Machine-learning estimates, not calculations

Compound, Space group, System, Theory, Result
wurtzite AlN, P63mc, complex of As substituting for N and one Mn atom in place of a host Al atom at nearest-neighbour separation, ML-HSE06, binding energy (Fermi level at the valence band's top) -0.39 eV
wurtzite GaN, -, Si_Ga-Ni_i complex, estimated HSE06, energy released by the reaction Si_Ga(+1) + Ni_i(0) → Si_Ga–Ni_i(+1) 0.05 eV
alpha-Al2O3, R-3c, single Na interstitial paired with the Li-on-Al substitution at nearest-neighbour distance, estimated HSE06, "complex binding energy, Li_Al(+1) + Na_i(+1) → Li_Al–Na_i(+2) 0.32 eV"
2H-WS2, P63/mmc, molybdenum atom occupying a tungsten site beside lithium at a tungsten site, surrogate HSE06, energy released by the reaction Li_W(-2) + Mo_W(0) → Li_W–Mo_W(-2) 0.04 eV
HfZrO4, Pc, "As substituting for O adjacent to the Sc-on-Hf substitution, an ordered alloy", ML-HSE06, "energy lowering upon pairing, As_O(+1) + Sc_Hf(-1) → As_O–Sc_Hf(0) 0.54 eV"
cuprite Cu2O, -, complex of P replacing a Cu atom and a missing O atom, ML-HSE06, reaction energy gain for P_Cu(0) + v_O(0) → P_Cu–v_O(0) 0.15 eV
2H-MoS2, P63/mmc, Al on Mo's site next to B on Mo's site, surrogate HSE06, charge-conserving binding energy for Al_Mo(-2) + B_Mo(-1) → Al_Mo–B_Mo(-3) -0.04 eV
"crystalline InGaZnO4, with Ga and Zn ordered in rows", -, N on O's site next to Sr on Zn's site, surrogate HSE06, stabilization energy of the pair in N_O(0) + Sr_Zn(0) → N_O–Sr_Zn(0) -0.2 eV
periclase (MgO), -, 1NN complex of the Se-on-O substitution with the Li-on-Mg substitution, ML-predicted HSE06, charge-conserving binding energy for Li_Mg(-1) + Se_O(+1) → Li_Mg–Se_O(0) 1.14 eV
silicon, -, Cr_i interstitial beside interstitial Cr, estimated HSE06, binding energy (positive if they attract) (between neutral defects) 0.98 eV
polar orthorhombic HfO2, -, Ag_Hf-Al_Hf complex, ML-predicted HSE06, binding energy of the pair in charge state -2 0.82 eV
h-BN, -, O occupying one N site as a nearest neighbour of Ga occupying one B site, estimated HSE06, stabilization energy of the pair in Ga_B(0) + O_N(+1) → Ga_B–O_N(+1) 1 eV
zincite (ZnO), -, Be_Zn-Ni_i complex, ML-estimated HSE06, binding energy for all-neutral constituents 0.41 eV
hexagonal La2O3, P-3m1, single H interstitial and substitutional Cl on the O site on neighbouring sites, ML-predicted HSE06, pair binding energy for a Fermi level at mid-gap 0.15 eV
monoclinic ZrO2, -, single Cl atom replacing O next to substitutional Fe on the Zr site, ML-predicted HSE06, pair binding energy (Cl_O(+2) + Fe_Zr(+1) → Cl_O–Fe_Zr(+3)) 0.64 eV
diamond-cubic Ge, Fd-3m, nearest-neighbour pair of a single Ni interstitial and B at a site normally held by Ge, estimated HSE06, equilibrium binding energy at the conduction band's bottom 0.18 eV
C, Fd-3m, "Al on the C site paired with an extra, interstitial N atom", surrogate HSE06, neutral binding energy 3 eV
cubic CaF2, -, nearest-neighbor pair of substitutional W on the Ca sublattice and substitutional Te on the F sublattice, ML-predicted HSE06, stabilization energy of the pair in Te_F(-1) + W_Ca(-1) → Te_F–W_Ca(-2) 0.96 eV
cubic Sc2O3, -, substitutional Ba on the Sc site with substitutional N on the O site as its nearest neighbour, ML-HSE06, binding energy with pair and constituents neutral 1.88 eV
3C-SiC, F-43m, complex of one Nb atom in place of a host C atom and a single Al atom replacing Si at nearest-neighbour separation, ML-HSE06, binding energy (positive if they attract) (Al_Si(-1) + Nb_C(+1) → Al_Si–Nb_C(0)) 0.7 eV
tetragonal SrTiO3, -, interstitial Cu beside a Si_Sr substitution, ML-predicted HSE06, "energy lowering upon pairing, Si_Sr(+2) + Cu_i(+1) → Si_Sr–Cu_i(+3) 0.62 eV"
cubic BAs, F-43m, interstitial O atom immediately neighbouring a vacant B site, ML-HSE06, fixed-charge binding energy (q = +1) 1.56 eV
zinc-blende InP, -, N_P substitutional defect and a single Si atom replacing In side by side, ML-estimated HSE06, equilibrium binding energy at the valence band's top -0.09 eV
fluorite CeO2, -, Hf on Ce's site next to W on Ce's site, surrogate HSE06, binding energy (attraction positive) for Hf_Ce(0) + W_Ce(-2) → Hf_Ce–W_Ce(-2) 0.21 eV
rutile GeO2, P42/mnm, N on O's site next to interstitial C, ML-HSE06, binding energy (positive if they attract) (between neutral defects) 2.41 eV
α-quartz SiO2, P3221, "extra, interstitial C atom next to a K atom at an interstitial site", ML-predicted HSE06, binding energy associated with C_i(-2) + K_i(+1) → C_i–K_i(-1) 3.6 eV
romarchite (SnO), -, substitutional indium on the tin sublattice next to substitutional scandium on the tin sublattice, ML-predicted HSE06, E_B (neutral) 0.82 eV
zinc-blende GaAs, -, C on As's site next to Ta on Ga's site, ML-HSE06, binding energy associated with C_As(-1) + Ta_Ga(+2) → C_As–Ta_Ga(+1) 0.65 eV
"In0.5Ga0.5As, with In and Ga in alternate (001) planes (the real alloy is mostly random)", -, P at a site normally held by Ga with Mo occupying one Ga site as its nearest neighbour, ML-estimated HSE06, binding energy (positive if they attract) (between neutral defects) 0.22 eV
rutile SnO2, P42/mnm, C on O's site next to W on Sn's site, ML-predicted HSE06, association energy for C_O(-1) + W_Sn(+1) → C_O–W_Sn(0) 1.94 eV
β-Ga2O3, -, Li on Ga's site next to Y on Ga's site, ML-estimated HSE06, E_B (neutral) 0.57 eV
cubic In2O3, -, Mo on In's site next to interstitial C, surrogate HSE06, fixed-charge binding energy (q = +1) 1.36 eV